Machine-learning estimates, not calculations

baddeleyite-type HfO2, Ti_Hf-Co_i complex by ML-HSE -> binding energy Eb ((Ti_Hf–Co_i)′′ formed from Ti_Hf′ + Co_i′, isolated defects minus complex) 0.42 eV